A fitted model's guesses for real and hypothetical materials (not calculations)

Ag2MgSnSe4 (I-42m) was studied in ML-r2SCAN+rVV10 and r2SCAN, where its effective LO phonon energy ħω_LO equals 26 meV. Within ML-DFT-HSE06, Sr on Ag's site in SrYAgTe3 (P21/m) (remark: further charges may be stable) is found to have an Ec − ε(+1/0) of 0.0 eV. Y3Pd2Ir3Ge (P-62m) was studied in ML-DFT-r2SCAN, where its ρλ along the worst axis equals 37 ×10⁻¹⁶ Ω m². Mn2Co2As3 (Pmmn) was studied in ML-DFT-r2SCAN, where its site magnetic moment (max.) equals 3.8 Bohr magnetons.